Surrogate-model predictions

HfZrO4 [Pc], Be on Hf's site next to Li on Zr's site, an ordered alloy by ML-estimated hybrid DFT (HSE06) => binding energy of the complex for E_F = E_v + E_g/2 (positive means attraction) -0.56 eV